Formula & Symmetry & Case & Functional & Remark & Result \\
\hline
Si(111)/BP(111)B & - & - & ML-r²SCAN+rVV10 & this method failed a lab check & work of separation W$_{sep}$ 2.68 J/m2 \\
Na$_2$LiLaSb$_2$ & No. 72 & - & ML-r²SCAN+rVV10 & - & hole effective mass m$_h$* 0.49 mₑ \\
ZrGa$_2$Al$_3$ & No. 15 & neutral Zr vacancy ($\mathrm{V_{Zr}}$), at the Zr-rich extreme & ML-DFT (r2SCAN) & - & formation energy 2.26 eV \\
a-LuPrO$_3$/AlGaAs$_2$ gate stack & - & - & ML-r²SCAN with hybrid band edges & a learned potential made the glass; this method failed a lab check; 4f levels left out & CBO (LuPrO$_3$ minus AlGaAs$_2$) 1.20 eV \\
Mg$_3$Ir$_4$Cr$_4$ & No. 217 & - & ML-DFT (r2SCAN) & - & resistivity ρ at 300 K 101 μΩ cm \\
AgZnAuSiTe$_4$ & No. 82 & - & ML-r²SCAN+rVV10 & without LO-TO splitting & highest optical phonon frequency at Γ 334 cm⁻¹ \\
a-B$_2$O$_3$-Al$_2$O$_3$-SiO$_2$-ZrO$_2$ (molar ratio 26.9:22.4:46.3:4.5) & - & - & ML-r²SCAN with HSE06's shift & a learned potential made the glass; this method failed a lab check & estimated Tauc bandgap E$_g$ 6.28 eV \\
Ba$_3$(SbO$_3$)As & No. 194 & As-on-O antisite defect ($\mathrm{As_{O}}$) & ML-r²SCAN with HSE06 band edges & further charges may be stable & acceptor ionization energy (0/−) 0.72 eV \\